Estimates, from a fitted model

Columns: ML-estimated ionization potential I_p [eV]; ML-estimated average volume per atom [Å³]; ML-estimated thermal conductivity [W/(m K)]; ML-estimated isotropic shear modulus [gigapascals]
Al₀.₉₆Ga₀.₀₄P 6.34, 20.5, 33, 48
ZrTi₂N₃.₈C₀.₂ 4.90, 10.20, 5.0, 140
GeMgP₂Sb₂Zn₃ 5.08, 22.5, 2.6, 34
Cl₂Te 6.64, 29.7, 1.2, 8
CuI₄Rb₂ 5.86, 42.5, 0.57, 4.7
LiN₅Na₂Pd₃ 4.14, 12.74, 6.1, 35
MnTl4S6 (P4nc) 5.13, 25.8, 0.57, 12
Br₆MnTi 7.18, 29.3, 0.9, 9
K₀.₈Li₀.₂Se₂AuO₈ 8.44, 14.88, 2.2, 15
K₂PRb 1.94, 34.0, 0.9, 7.8
LiEu4C3Cl3N6 4.47, 17.14, 2.7, 25
AlBr₁₅Sn₃Zn₃ 6.98, 31.5, 0.46, 7.2
Sr₀.₉₇Er₀.₀₃TiO₃ 7.04, 11.90, 9, 110
Hg₂In₂Se₅ 6.06, 27.9, 0.8, 15
Pt₀.₉₇S₁.₉O₀.₁ 6.15, 18.36, 36, 35
Se₃Tb₂ 6.09, 24.7, 1.4, 34
Mg0.99Sm0.01SnO3 7.46, 11.12, 10, 90
I₁₀K₃P₂Tl 5.77, 40.8, 0.30, 5.9
Cd₀.₉₆Hg₀.₀₄Se 6.51, 28.1, 3.6, 16
AgRb₂Sb (Pnma) 2.92, 37.3, 0.8, 7.4
ZrS₁.₆₄Se₀.₃₆ (P-3m1) 6.76, 23.0, 5.8, 26
Zn₀.₈₅Cd₀.₁₅Te 5.86, 28.9, 3.6, 21
BaO₄Tl₂ 6.25, 15.74, 1.8, 36
BeSnP2 5.59, 19.68, 19, 52
Bi₂I₉Tl₃ 6.29, 41.7, 0.32, 7.3
Al₂As₃Tb 5.09, 22.5, 3.4, 37
pyrochlore Eu₂O₇Pb₂ 5.97, 14.10, 2.5, 68
Cd5AsBr7 6.68, 29.4, 0.67, 11
CCl₃F₆NPb 9.16, 18.77, 0.65, 5.7
Br₂CsK 6.91, 40.1, 1.2, 7.1
Zn₀.₂₅Sn₁.₇₅N₂ 5.39, 14.85, 9, 67
RbPtCl3 (Pm-3m) 6.91, 27.4, 1.2, 8